Formula  Functional  Remark  Barrier height for electrons going from the first layer to the second layer [eV]
β-Al$_x$In$_{1-x}$GaO$_3$ (x = 0.75)/β-Al$_{1.25}$In$_{0.5}$Ga$_{0.25}$O$_3$ heterojunction grown on β-Al$_{0.75}$Ga$_{1.25}$O$_3$(010)  an ML model of a dielectric-dependent hybrid + SOC  this method failed a lab check  -0.17
CaHfO3/NaNb0.75Sb0.25O3 on SrTiO3(001)  an ML model of a dielectric-dependent hybrid + SOC  this method failed a lab check  -2.97
SrZr0.75Sn0.25O3/PbHf0.25Ge0.75O3 on LSAT(001)  an ML model of a dielectric-dependent hybrid + SOC  this method failed a lab check  -1.97
BaHf0.75Ti0.25O3/LaSc0.75In0.25O3 on KTaO3(001)  an ML model of a dielectric-dependent hybrid + SOC  this method failed a lab check  2.19
β-Al$_{1.5}$In$_{0.25}$Ga$_{0.25}$O$_3$/β-Al$_x$In$_{1-x}$GaO$_3$ (x = 0.75) heterojunction grown on β-Ga$_2$O$_3$(001)  an ML model of a dielectric-dependent hybrid + SOC  this method failed a lab check  -0.43
La0.5Bi0.5Lu0.5Y0.5O3/BaZrO3 on LaInO3(001)  an ML model of a dielectric-dependent hybrid + SOC  this method failed a lab check  0.06
Ba$_x$Ca$_{1-x}$HfO$_3$ (x = 0.5)/CaSnO$_3$ heterojunction grown on PrScO$_3$(001)  an ML model of a dielectric-dependent hybrid + SOC  this method failed a lab check  -1.61
CaTiO$_3$/BaZrO$_3$ heterojunction grown on SrTiO$_3$(001)  an ML model of a dielectric-dependent hybrid + SOC  this method failed a lab check  1.01
β-AlGaO3/β-Al0.25In0.25Ga1.5O3 on β-InYO3(010)  an ML model of a dielectric-dependent hybrid + SOC  this method failed a lab check  -0.92
KTa$_x$Sb$_{1-x}$O$_3$ (x = 0.5)/Ba$_{0.5}$Sr$_{0.5}$Hf$_{0.25}$Ti$_{0.75}$O$_3$ heterojunction grown on KTa$_{0.5}$Sb$_{0.5}$O$_3$(001)  an ML model of a dielectric-dependent hybrid + SOC  this method failed a lab check  -0.97
NaTa0.25Sb0.75O3/KTaO3 on SrHf0.25Ti0.75O3(001)  an ML model of a dielectric-dependent hybrid + SOC  this method failed a lab check  0.26
β-Al$_{0.75}$In$_{0.5}$Ga$_{0.75}$O$_3$/β-(Al$_x$Ga$_{1-x}$)$_2$O$_3$ (x = 0.25) heterojunction grown on β-Al$_{1.25}$In$_{0.5}$Ga$_{0.25}$O$_3$(001)  an ML model of a dielectric-dependent hybrid + SOC  this method failed a lab check  0.29
NaTaO$_3$/LaAlO$_3$ heterojunction grown on SrTi$_{0.5}$Ge$_{0.5}$O$_3$(001)  an ML model of a dielectric-dependent hybrid + SOC  this method failed a lab check  1.29
β-Al0.75Ga1.25O3/β-Al0.5In0.25Ga1.25O3 on β-Al0.25In0.25Ga1.5O3(010)  an ML model of a dielectric-dependent hybrid + SOC  this method failed a lab check  -0.51
BiSc$_x$In$_{1-x}$O$_3$ (x = 0.5)/Ba$_{0.5}$Sr$_{0.5}$Zr$_{0.75}$Sn$_{0.25}$O$_3$ heterojunction grown on PbZrO$_3$(001)  an ML model of a dielectric-dependent hybrid + SOC  this method failed a lab check  1.28
Sr0.5Pb0.5Zr0.5Sn0.5O3/Ba0.5Sr0.5ZrO3 on K0.5Ag0.5TaO3(001)  an ML model of a dielectric-dependent hybrid + SOC  this method failed a lab check  0.26
β-Al1.5Ga0.5O3/β-AlIn0.25Ga0.75O3 on β-Al0.25In0.25Ga1.5O3(010)  an ML model of a dielectric-dependent hybrid + SOC  this method failed a lab check  -0.82
KNbO$_3$/Y$_x$Bi$_{1-x}$ScO$_3$ (x = 0.5) heterojunction grown on BaHf$_{0.25}$Ti$_{0.75}$O$_3$(001)  an ML model of a dielectric-dependent hybrid + SOC  this method failed a lab check  2.02
LaAl0.75Sc0.25O3/LaAlO3 on LaGaO3(001)  an ML model of a dielectric-dependent hybrid + SOC  this method failed a lab check  -0.48
PbZr$_x$Ti$_{1-x}$O$_3$ (x = 0.25)/Y$_{0.5}$Bi$_{0.5}$Al$_{0.25}$Lu$_{0.75}$O$_3$ heterojunction grown on PbHfO$_3$(001)  an ML model of a dielectric-dependent hybrid + SOC  this method failed a lab check  1.62
BiGaO$_3$/AgSbO$_3$ heterojunction grown on SrTiO$_3$(001)  an ML model of a dielectric-dependent hybrid + SOC  this method failed a lab check  -2.40
β-AlIn$_x$Ga$_{1-x}$O$_3$ (x = 0.5)/β-(Al$_x$Ga$_{1-x}$)$_2$O$_3$ (x = 0.75) heterojunction grown on β-Ga$_2$O$_3$(−201)  an ML model of a dielectric-dependent hybrid + SOC  this method failed a lab check  0.92
KNbO$_3$/Ba$_x$Sr$_{1-x}$TiO$_3$ (x = 0.5) heterojunction grown on NdGaO$_3$(001)  an ML model of a dielectric-dependent hybrid + SOC  this method failed a lab check  0.67
Sr$_x$Ca$_{1-x}$SnO$_3$ (x = 0.5)/LaY$_x$Sc$_{1-x}$O$_3$ (x = 0.25) heterojunction grown on SrTiO$_3$(001)  an ML model of a dielectric-dependent hybrid + SOC  this method failed a lab check  2.30
LaAl$_x$Lu$_{1-x}$O$_3$ (x = 0.5)/SrZr$_x$Ti$_{1-x}$O$_3$ (x = 0.75) heterojunction grown on LaScO$_3$(001)  an ML model of a dielectric-dependent hybrid + SOC  this method failed a lab check  -2.19
β-AlGaO$_3$/β-(In$_x$Ga$_{1-x}$)$_2$O$_3$ (x = 0.125) heterojunction grown on β-Al$_{0.75}$Ga$_{1.25}$O$_3$(001)  an ML model of a dielectric-dependent hybrid + SOC  this method failed a lab check  -1.18
SrSnO$_3$/Sr$_x$Ca$_{1-x}$ZrO$_3$ (x = 0.5) heterojunction grown on SrZr$_{0.5}$Ti$_{0.5}$O$_3$(001)  an ML model of a dielectric-dependent hybrid + SOC  this method failed a lab check  1.86
NaTaO$_3$/K$_x$Na$_{1-x}$NbO$_3$ (x = 0.5) heterojunction grown on KTaO$_3$(001)  an ML model of a dielectric-dependent hybrid + SOC  this method failed a lab check  -0.89
β-AlGaO$_3$/β-Al$_{0.75}$In$_{0.5}$Ga$_{0.75}$O$_3$ heterojunction grown on β-Al$_{0.5}$Ga$_{1.5}$O$_3$(010)  an ML model of a dielectric-dependent hybrid + SOC  this method failed a lab check  -1.24
β-AlIn0.5Ga0.5O3/β-Al0.25In0.5Ga1.25O3 on β-Ga2O3(−201)  an ML model of a dielectric-dependent hybrid + SOC  this method failed a lab check  -0.33
LaScO$_3$/BaTiO$_3$ heterojunction grown on BaSn$_{0.5}$Ge$_{0.5}$O$_3$(001)  an ML model of a dielectric-dependent hybrid + SOC  this method failed a lab check  -2.74
La$_{0.5}$Y$_{0.5}$Sc$_{0.25}$In$_{0.75}$O$_3$/YLuO$_3$ heterojunction grown on La$_{0.5}$Bi$_{0.5}$In$_{0.5}$Y$_{0.5}$O$_3$(001)  an ML model of a dielectric-dependent hybrid + SOC  this method failed a lab check  1.29